Surrogate-model predictions for known or invented materials:

Q: What does ML-r2SCAN give for a-SiO₂/a-HfO₂ (Nd oxide layer, 3.6×10¹⁴ cations cm⁻²) (remark: a learned potential made the glass; this method failed a lab check; the HfO2 is largely crystalline)?
A: The Vt shift is -0.574 V.

Q: What does ML-r2SCAN give for a-SiO₂/a-HfO₂ (Sn oxide layer, 10.9×10¹⁴ cations cm⁻²) (remark: a learned potential made the glass; this method failed a lab check; the HfO2 is largely crystalline)?
A: The Vt shift is -0.016 V.

Task: estimate the ML-r2SCAN result for a stack with a mixed oxide of zirconium (75%) and gadolinium (25%) between amorphous SiO₂ and amorphous HfO₂ (remark: a learned potential made the glass; this method failed a lab check; the HfO2 is largely crystalline).
Answer: Vt shift -0.167 V

Task: estimate the ML-r2SCAN result for a stack with a mixed oxide of boron (75%) and scandium (25%) between amorphous SiO₂ and amorphous HfO₂ (remark: a learned potential made the glass; this method failed a lab check; the HfO2 is largely crystalline).
Answer: Vt shift -0.187 V